Estimated by a model fitted to DFT

When WTe2 (001) [Pmn21] on a Ni2B (110) [I4/mcm] substrate is calculated with ML-estimated r2SCAN+rVV10, the work of separation per unit area is 1.63 J m⁻².
We ran ML-estimated r2SCAN+rVV10 on Au(001) on CaZrO3(001) (orthorhombic perovskite structure) (remark: this method failed a lab check: a work of adhesion's change between two substrates) and found that its interface separation energy is 0.94 J m⁻².
We ran ML-estimated r2SCAN+rVV10 on B6P (01-12) [R-3m] on a Ba3MgNb2O9 (0001) [P-3m1] substrate and found that its work of separation per unit area is 1.72 J m⁻².
We ran ML-estimated r2SCAN+rVV10 on Os(0001) on C(111) (diamond structure) (remark: this method failed its lab check) and found that its interface separation energy is 2.68 J m⁻².
We ran ML-estimated r2SCAN+rVV10 on YB4 (001) [P4/mbm] on a LuMg (100) [Pm-3m] substrate and found that its work of separation per unit area is 5.52 J m⁻².
When P4/mmm TiAl(101) on I41md NbAs(001) is calculated with ML-estimated r2SCAN+rVV10, the work of separation per unit area is 4.09 J m⁻².
We ran ML-estimated r2SCAN+rVV10 on Ta (110) on Y2SiO5 (001) (remark: this method failed a lab check: a work of adhesion's change between two substrates) and found that its interface separation energy is 1.35 J m⁻².
We ran ML-estimated r2SCAN+rVV10 on RuSb2 (010) [Pnnm] on a Bi2O2Se (101) [I4/mmm] substrate and found that its work of separation per unit area is 0.37 J m⁻².
We ran ML-estimated r2SCAN+rVV10 on MnPd (101) [P4/mmm] on a Sb2Se3 (101) [Pnma] substrate (remark: this method failed a lab check: work of separation) and found that its work of separation per unit area is 1.82 J m⁻².
We ran ML-estimated r2SCAN+rVV10 on Al (001) on AlN (10−10) (remark: this method failed its lab check) and found that its interface separation energy is 2.15 J m⁻².
We ran ML-estimated r2SCAN+rVV10 on Pb (100) [Fm-3m] on a Nb2AlC (0001) [P63/mmc] substrate and found that its work of separation per unit area is 2.61 J m⁻².
We ran ML-estimated r2SCAN+rVV10 on ZnTe (100) [F-43m] on an AuBr (001) [P42/ncm] substrate and found that its work of separation per unit area is 0.31 J m⁻².